These calculated values have been blurred a little, so none is exact

Within approximate HSE06, one Mg atom in place of a host Al atom and the Ge_Al substitutional defect on neighbouring sites in α-Al2O3 (remark: some electrons of Ge_Al–Mg_Al(-3) may be the host's own) is found to have a -2/-3 level below the conduction band minimum of -0.01 eV.